These calculated values have been blurred a little, so none is exact.

Method: approximate DFT (r2SCAN); property: GB segregation energy at the energetically preferred site; structure: Hf in Ti at 700 K; value: about 0.20 eV.
Approximate DFT (r2SCAN) predicts the relative energy of the most stable configuration found at 5.68 Å separation (q = +2, closest pair set to zero) for the sulfur-silicon pair (SGe–SiGe) in Ge (germanium) to be about 0.0 eV.
The approximate r2SCAN+rVV10 functional places the ideal work of separation (W_sep) for cubic ZrN (100)/cubic Rh2P (111) at about 2.22 J m-2.
The table lists the approximate HSE06 with spin–orbit coupling valence band discontinuity ΔEv (positive if higher in Si0.65625Ge0.21875Sn0.125) for Si0.65625Ge0.21875Sn0.125/Ge on Si0.5Ge0.5(110) as about -0.46 eV.
Applied to the Zn0.125Cd0.6875Mg0.1875S/ZnSe interface, coherently strained to (110)-oriented GaAs, approximate HSE06 with spin–orbit coupling gives the conduction band discontinuity ΔEc (positive if higher in ZnSe) as 0.4 eV.
Our approximate DFT (r2SCAN) estimate of the migration energy along [0 1 0] for Al migration by the interstitial mechanism in YF3 (Pnma, orthorhombic, charge +3) is about 2.47 eV.
Based on approximate DFT (r2SCAN), the (1−/2−) charge transition level above the VBM for the lanthanum-vacancy pair (LaHf–VO) in hafnon (hafnium(IV) silicate) is estimated at 5.8 eV.
For the ideal work of separation (W_sep) of orthorhombic FeAl3Si2 (110)/cubic ScNi2 (111), approximate r2SCAN+rVV10 yields about 4.33 J m-2.
The approximate DFT (r2SCAN) pairing energy for C(As)′ + Cu(Ga)′ -> (C(As)-Cu(Ga))′′ (energy released on pairing) for the carbon-copper pair (CAs–CuGa) in GaAs (gallium monoarsenide) is about -0.44 eV.
Approximate DFT (r2SCAN) puts the vacancy–solute binding energy (positive values indicate attraction) for diffusion of platinum-site titanium via platinum vacancies in Pt (platinum) (remark: The lowest form has the vacancy as far from the guest as the definition allows, so they may repel, and be kept together only by the definition) at about 0.00 eV.
Approximate PBE0 pairing energy for Al(Si)′ + Ti(Si)′ -> (Al(Si)-Ti(Si))′′ (energy released on pairing) for the aluminum-titanium pair (AlSi–TiSi) in beta-trisilicon tetranitride: about -0.7 eV.
As for interfacial N occupying As or P lattice sites in the In0.5Al0.5As/InP(001) heterostructure (areal density 1.43 × 10¹⁴ cm⁻²), the energy at the P site in bulk InP relative to the main interface site with approximate hybrid DFT (HSE06) comes out at 0.30 eV.
In the approximate hybrid DFT (HSE06) description of the bismuth-carbon pair (BiSi–CSi) in Si (elemental silicon), the pairing energy for neutral defects (energy released on pairing) is 0.7 eV.
Here the n-type SBH for the Mg/β-Ga2O3 (100) metal-semiconductor junction (remark: this method failed its lab check) is given by approximate r2SCAN with HSE06 band edges as -0.40 eV.
